Estimates for ideal, clean interfaces

ML-r²SCAN+rVV10 gives hexagonal Re (0001) grown on tetragonal AlInP2 (112) [zincblende (110)] (remark: this method failed a lab check: work of separation) an ideal work of separation of 2.93 J m-2.